Estimates, from a fitted model

Columns: ML-estimated enthalpy of formation [eV/atom]; ML-estimated tensile modulus [GPa]; ML-estimated thermal conductivity [W/(m K)]; ML-estimated polycrystalline shear modulus [GPa]; ML-estimated bulk modulus [GPa]
MnN6, 0.50 33.8 4.23 13.3 26.7
Lu2Se3, -2.02 74 3.08 28.7 55
Rb6Cd4FeBr2Cl14, -1.73 25.1 0.70 9.7 22.5
Li2SiF6, -3.43 65 3.92 28.0 42.0
HfAl2.42Zn0.58, -0.44 189 37.9 78 109
ZnH6SO7 (Pbca), -1.32 41.7 1.19 16.5 34.0
Na2S3, -0.84 29.9 1.68 11.7 21.3
ZrMnSO3, -2.48 117 2.38 46.1 104
HRhS2, -0.40 98 7.4 38.1 82
Mo3Ir3N (Fd-3m), -0.29 385 9.9 148 389
ErTlO2, -2.63 101 1.88 39.1 91
NiAg2SiS4, -0.48 51 0.64 18.7 60
Fe2GeO5, -1.77 180 6.9 67 157
Sc3Se2, -1.48 109 5.2 42.1 81
Ag6As4Se9, -0.14 35.2 0.297 13.1 38.4
K9Na3Al4F24, -3.51 67 2.54 27.9 47.8
TiH8Cl4O4, -1.26 18.8 1.60 7.4 13.4
Hg(GaO2)2, -1.72 130 4.25 47.5 160
Pb5WO8, -1.49 44.7 0.96 17.2 36.3
Ba2FN, -1.99 60 1.10 23.1 49.3
Li6TmGe3F21, -3.16 60 2.23 24.1 46.9
SiF, -1.78 39.3 5.5 15.9 22.3
HfAl1.13Zn1.87, -0.42 181 48.6 73 110
FeMo3, 0.03 294 15.8 107 252
SiRu5, -0.16 328 15.7 119 280
Ga0.99Al0.01H3O3, -1.49 94 3.36 36.2 59
K2Tm2TeO7, -2.70 134 1.99 54 104
Sc18InSn9, -0.73 119 2.34 47.2 75
Ge2Y (Cmcm), -0.67 102 15.1 38.9 76
Cs10Co3Br16, -1.69 16.4 0.56 6.3 13.1
MoTi2Se6 (C2/m), -0.98 58 3.08 23.8 44.5
CsEuCl4, -2.45 20.6 1.11 8.0 18.4